Machine-learning estimates, not calculations

Task: estimate the ML-r2SCAN+rVV10 result for I41md NbAs(001) on Cmcm HfGe2(010).
Answer: work of separation per unit area 4.22 J m-2

Q: What does ML-r2SCAN+rVV10 give for Pm-3m NbRh3(100) on P63/mmc PtSb(10-10)?
A: The work of separation per unit area is 2.91 J m-2.

Task: estimate the ML-r2SCAN+rVV10 result for the TiAl (001)/hexagonal YSi2 (10-10) interface.
Answer: work of separation per unit area 4.78 J m-2

Q: What does ML-r2SCAN+rVV10 give for the hexagonal La (0001)/CuAl2 (110) interface?
A: The work of separation per unit area is 2.56 J m-2.

Q: What does ML-r2SCAN+rVV10 give for P-4m2 AlGaAs2(100) [zincblende (110)] on Immm LiC(101)?
A: The work of separation per unit area is 0.68 J m-2.

Task: estimate the ML-r2SCAN+rVV10 result for the β-Co (111)/Pd3Sn (100) interface.
Answer: work of separation per unit area 3.41 J m-2

Q: What does ML-r2SCAN+rVV10 give for TiC (001) with a Sb (0001) overlayer (remark: this method has passed no lab check, and failed one on pairs that react)?
A: The interface separation energy is 0.7 J m-2.

Task: estimate the ML-r2SCAN+rVV10 result for P63/mmc NbSe2(0001) on Pm-3m LiTl(110).
Answer: work of separation per unit area 1.22 J m-2